Ni (001)/ReB2 (10−10) stack by ML-r²SCAN+rVV10 (remark: this method failed a lab check) -> work of separation 5.1 J m⁻²
Nb (110)/PtSi (111) stack by ML-r²SCAN+rVV10 (remark: this method failed a lab check) -> work of separation 4.0 J m⁻²
In (101)/LaInO3 (001) stack by ML-r²SCAN+rVV10 (remark: this method failed a lab check) -> work of separation 1.0 J m⁻²
Ni (001)/B-terminated ScB2 (11−21) stack by ML-r²SCAN+rVV10 (remark: this method failed a lab check) -> work of separation 4.9 J m⁻²
Ni (001)/CuAlO2 (01−12) stack by ML-r²SCAN+rVV10 (remark: this method failed a lab check) -> work of separation 1.7 J m⁻²
Mo(110) on Ta2O5(100) (B-type pentoxide structure) by ML-r²SCAN+rVV10 (remark: this method failed a lab check) -> work of separation 2.0 J m⁻²
Ta (110)/HfGeO4 (112) stack by ML-r²SCAN+rVV10 (remark: this method failed a lab check) -> work of separation 2.9 J m⁻²
Ga (010)/ZrC (110) stack by ML-r²SCAN+rVV10 (remark: this method failed a lab check) -> work of separation 3.2 J m⁻²
Tl(0001) on Ta2C(01−11) (anti-CdI2 structure) by ML-r²SCAN+rVV10 (remark: this method failed a lab check) -> work of separation 1.7 J m⁻²
Pt(111) on LaInO3(010) (orthorhombic perovskite structure) by ML-r²SCAN+rVV10 (remark: this method failed a lab check) -> work of separation 2.0 J m⁻²
Zn (0001)/SnO2 (101) stack by ML-r²SCAN+rVV10 (remark: this method failed a lab check) -> work of separation 1.1 J m⁻²
Cr (110)/ZnO (11−20) stack by ML-r²SCAN+rVV10 (remark: this method failed a lab check) -> work of separation 2.4 J m⁻²
Au (001)/C-terminated W2C (110) stack by ML-r²SCAN+rVV10 (remark: this method failed a lab check) -> work of separation 2.4 J m⁻²
Cr (110)/Pd-terminated PdCoO2 (0001) stack by ML-r²SCAN+rVV10 (remark: this method failed a lab check) -> work of separation 5.3 J m⁻²
Sr (111)/MgGa2O4 (001) stack by ML-r²SCAN+rVV10 (remark: this method failed a lab check) -> work of separation 1.1 J m⁻²
Sc (0001)/Ti-terminated CaTiO3 (010) stack by ML-r²SCAN+rVV10 (remark: this method failed a lab check) -> work of separation 3.0 J m⁻²